Estimates, from a fitted model

compound | ML-estimated heat of formation [eV/atom]
K2MgAlF7, -3.67
cubic Ag5Hf (F-43m, #216), -0.04
Ce0.6La0.4H2.9, -0.65
FeHg3TeSe3, -0.26
SmSr0.06Bi0.94, -1.11
ordered Zr0.25Ti0.75, -0.04
potassium trichloride (KCl3), -1.14
NiSb6, -0.08
YbS4, -1.10
Pt3F, -0.35
RuCu, 0.17
Al2Rh, -0.82
HO4Cl (Pnma), -0.26
Ba9BN7, -0.83
Hg4Se, -0.06
Ti0.21Nb2.79Si, -0.47